Estimates, from a fitted model

# ML-estimated Young's modulus E [GPa]
BH$_{12}$Si$_{4}$Se 14.9
La2CaAl2O7 240
Pr$_{2}$Lu$_{2}$Fe$_{2}$Si$_{6}$O$_{21}$ 159
Ti$_{0.2}$Zr$_{0.8}$B$_{2}$ (titanium zirconium boride) 523
ErSi$_{3}$ (erbium silicide) 143
S$_{0.85}$V$_{0.15}$C 17.3
K$_{3}$FeF$_{6}$ (potassium iron fluoride) 43.4
Y$_{0.99}$Ca$_{0.01}$CrO$_{3}$ (yttrium calcium chromium oxide) 260
Zr$_{2}$In intermetallic 135
Ta$_{6}$Co$_{7}$ intermetallic 270
Mg$_{0.99}$Pb$_{0.01}$ intermetallic 46.1
Zr$_{2}$Ga$_{0.33}$Sb$_{0.67}$C 214
Nb2Au 177
SiAgGa3S7 64
CaIn$_{2}$Ge$_{2}$ (calcium indium germanide) 71
Sr$_{2}$HfTiI$_{6}$O$_{21}$ 66
Hf$_{0.37}$Nb$_{0.63}$Zr intermetallic 66
La$_{0.3}$Ho$_{2.7}$NbO$_{7}$ (lanthanum holmium niobium oxide) 194
CrN$_{0.9215}$O$_{0.0485}$ 425
Ti$_{3}$GaS$_{2}$ (titanium gallium sulfide) 178
Mo$_{5}$Al$_{3}$ intermetallic 284
Ce3Sb5O12 74
C$_{2}$Hf$_{3}$P$_{3}$Ti$_{2}$ 292
Fe$_{0.96}$O$_{0.04}$ (iron oxide) 197